Task: estimate the ML-r²SCAN result for Ra2YbSbO6 (space group Fm-3m).
Answer: conduction-band effective mass 17 mₑ

Q: What does ML-r²SCAN give for ScK2F5 (space group Cmcm, no. 63)?
A: The conduction-band effective mass is 5 mₑ.

Task: estimate the ML-r2SCAN+U+rVV10 result for WFeO4Br (space group P4/nmm, no. 129).
Answer: conduction-band effective mass 11 mₑ

Q: What does ML-r2SCAN+rVV10 give for PbMg2As2 (space group Pnma, no. 62)?
A: The conduction-band effective mass is 0.3 mₑ.

Task: estimate the ML-r²SCAN result for NiZnF4 (space group Cmc21).
Answer: conduction-band effective mass 0.6 mₑ

Task: estimate the ML-r2SCAN+rVV10 result for C4H8Cd3N6O10S2 (space group P21/c).
Answer: conduction-band effective mass 0.8 mₑ

Task: estimate the ML-r²SCAN result for Be8CaC6N6 (space group P-3m1, no. 164).
Answer: conduction-band effective mass 0.6 mₑ

Task: estimate the ML-r²SCAN result for SrGe2P2 (space group P42mc).
Answer: conduction-band effective mass 0.4 mₑ

Task: estimate the ML-r2SCAN+rVV10 result for C4H8Br4STe (space group P-1, no. 2).
Answer: conduction-band effective mass 1.5 mₑ

Q: What does ML-r2SCAN+U give for Sr2Co3H2P4O16 (space group P2_1/c, no. 14)?
A: The conduction-band effective mass is 46 mₑ.

Q: What does ML-r2SCAN+rVV10 give for Ho2GeCl2 (space group P-3m1, no. 164)?
A: The conduction-band effective mass is 0.3 mₑ.

Q: What does ML-r2SCAN+rVV10 give for SiAsP (space group P2_1, no. 4)?
A: The conduction-band effective mass is 0.4 mₑ.

Task: estimate the ML-r2SCAN+rVV10 result for PtCs2I2F4 (space group I4/mmm, no. 139).
Answer: conduction-band effective mass 0.7 mₑ

Task: estimate the ML-r2SCAN+rVV10 result for C16H12Ni2HgAt4N2S (space group C2/c, no. 15).
Answer: conduction-band effective mass 5 mₑ

Task: estimate the ML-r2SCAN+rVV10 result for C14H13N3OSe (space group P-1, no. 2).
Answer: conduction-band effective mass 6 mₑ

Task: estimate the ML-r2SCAN+rVV10 result for K2Y2SnSe6 (space group C2/m).
Answer: conduction-band effective mass 0.6 mₑ

Task: estimate the ML-r2SCAN+U result for ordered Ba0.5Sr0.5Ge0.5Sn0.5O3 (space group F-43m, no. 216).
Answer: conduction-band effective mass 0.19 mₑ

Task: estimate the ML-r2SCAN+rVV10 result for ScBaNaCl6 (space group P-31c, no. 163).
Answer: conduction-band effective mass 22 mₑ

Q: What does ML-r2SCAN+rVV10 give for NpAc2K2Se6 (space group C2/m, no. 12)?
A: The conduction-band effective mass is 13 mₑ.

Task: estimate the ML-r²SCAN result for LiMoO2(VO4) (space group Pna21).
Answer: conduction-band effective mass 4 mₑ

Q: What does ML-r²SCAN give for LuB12H12 (space group C2/c, no. 15)?
A: The conduction-band effective mass is 1.4 mₑ.

Q: What does ML-r²SCAN give for PbBa3Cl4F4 (space group P4mm, no. 99)?
A: The conduction-band effective mass is 0.8 mₑ.

Task: estimate the ML-r²SCAN result for ordered Mg2.5Zn0.5SbAs (space group P3m1, no. 156).
Answer: conduction-band effective mass 0.26 mₑ

Task: estimate the ML-r2SCAN+rVV10 result for AcI2Br (space group Cmcm, no. 63).
Answer: conduction-band effective mass 0.8 mₑ